Output of a DFT surrogate for known or invented materials:

ML-r²SCAN+rVV10 predicts that amorphous Si96Nb4 oxynitride with 16% N (remark: a learned potential made the glass) has a ΔE$_{f}$ of -2.58 eV atom⁻¹.
ML-r²SCAN+rVV10 predicts that amorphous W58Hf42 oxide (remark: a learned potential made the glass) has a ΔE$_{f}$ of -2.75 eV atom⁻¹.
ML-r²SCAN gives CuNiZr metallic glass (atomic ratio Cu:Ni:Zr = 68:18:14) (remark: a learned potential made the glass) a ΔE$_{f}$ of -0.05 eV atom⁻¹.
ML-r²SCAN+rVV10 gives a-BC (atomic ratio B:C = 26:74, mass density 2.083 g cm⁻³) (remark: a learned potential made the glass) a ΔE$_{f}$ of 0.49 eV atom⁻¹.